| crystal | symmetry | case | theory | remark | result |
|---|---|---|---|---|---|
| As<sub>28</sub>Ge<sub>6</sub>Se<sub>10</sub>Te<sub>56</sub> glass | - | - | ML-DFT-HSE06 | a learned potential made the glass | predicted band gap (tail states excluded) 1.42 eV |
| orthorhombic In1 O3 Sc1 | Cmc2<sub>1</sub> | - | ML-r2SCAN+rVV10 | - | m<sub>h</sub> 2.32 m0 |
| TaZr electrode on amorphous Al<sub>2</sub>O<sub>3</sub>, with 4.5 interfacial O atoms per nm² | - | - | ML-DFT-r2SCAN | a learned potential made the glass | unrelaxed work of separation 2.79 J m⁻² |
| tetragonal Ba1 F8 Y2 | P4/mmm | Mg<sub>Y</sub>, in the growth that favours it most | ML-r2SCAN with HSE06 band edges | further charges may be stable | E<sub>form</sub> (E<sub>F</sub> at midgap) -0.46 eV |
| Si<sub>0.65625</sub>Ge<sub>0.34375</sub>/Ge interface on a (110) Ge substrate | - | - | ML-HSE06 with spin–orbit coupling | this method failed a lab check | valence band discontinuity ΔE<sub>v</sub> (positive if higher in Si<sub>0.65625</sub>Ge<sub>0.34375</sub>) -0.39 eV |
| rhombohedral C8 Ge15 Te4 | R-3m | - | ML-r2SCAN+rVV10 | - | predicted band gap 0.00 eV |
| hexagonal Co1 Mg3 O10 Sr4 Y1 | P-62m | - | ML-DFT-r2SCAN | - | predicted band gap 1.40 eV |
| K7RbAt4O2 | C2/c | (31-2) surface, from the bulk band edges | ML-DFT-HSE06 | - | ionization potential (IP) 3.72 eV |
| tetragonal Fe4 Nb1 Pt5 | P4/mmm | (102) slab | ML-DFT-r2SCAN | - | work function Φ 4.73 eV |
| tetragonal Ca | I4/mmm | isolated Ti solute atom | ML-DFT-r2SCAN | - | solution energy relative to the elemental solute 1.10 eV |
| cubic Gd3 In1 S6 | Ia-3 | - | ML-HSE06, on the structure from r2SCAN+U | - | ε<sub>inf</sub> 5.80 |
| triclinic O20 Sc1 Ti11 | P-1 | - | ML-r2SCAN+U | - | electron effective mass m* 7.9 m0 |